Estimates for ideal, clean interfaces

1. bcc Li(111) deposited on half-Heusler TaRuSb(110): ML-estimated r2SCAN+rVV10 (remark: this method failed a lab check: work of separation) ideal work of separation 2 J/m^2
2. fluorite-type DyH2(111) deposited on cubic TbHg(100): ML-estimated r2SCAN+rVV10 ideal work of separation 1.63 J/m^2